Machine-learned estimates follow: all values approximate what the named method would give, and none is a calculation or measurement. Some random noise has been added.

For the interface segregation energy (lowest-energy interface site minus semiconductor bulk site) for one sulfur atom in place of a host Si atom placed at the PdGa-on-Si(110) interface (remark: an idealized interface), the estimated r²SCAN value is about -2.1 eV.
The segregation energy for an interstitial tantalum atom at the plane of contact between Sc3Si5 (AlB2 type with ordered vacancies) and Si(100) (remark: an idealized interface), according to estimated r²SCAN, is -2.30 eV.
The estimated r²SCAN value of the segregation energy (final minus initial energy as the dopant leaves the semiconductor interior for the best interface site) for interstitial hydrogen located at the Si(100)/amorphous Al2Hf2O7 boundary (remark: an idealized interface; a learned potential made the glass) is -0.4 eV.
The predicted bulk-to-interface segregation energy for the Ti2Cu3/Si(100) heterointerface hosting selenium occupying one Si site (remark: an idealized interface), using estimated r²SCAN, is -2.22 eV.
The estimated r²SCAN prediction for the interfacial segregation energy (energy at the preferred interface site, taking the semiconductor interior as zero) of the As_Ge substitutional defect at the plane of contact between WGe2 and Ge(111) (remark: an idealized interface) is -1.6 eV.
For the Al_Si substitutional defect at the TaGe2/Si(100) interface (remark: an idealized interface), estimated r²SCAN gives the segregation energy (negative when the best interface site is more stable than a site inside the semiconductor) as -1.6 eV.
Using estimated r²SCAN, we find that the minimum segregation energy (interface minus semiconductor interior, at the most favourable site) for a single oxygen interstitial at the junction of amorphous Ga0.9Al0.1O1.5 and Si(100) (remark: an idealized interface; a learned potential made the glass) is about -1.4 eV.
Estimated r²SCAN predicts the interfacial segregation energy (energy at the preferred interface site, taking the semiconductor interior as zero) for one aluminum atom in an interstitial position at the amorphous Hf0.5Zr0.5O1.45N0.36/Si(100) interface (remark: an idealized interface; a learned potential made the glass) to be about -3.91 eV.
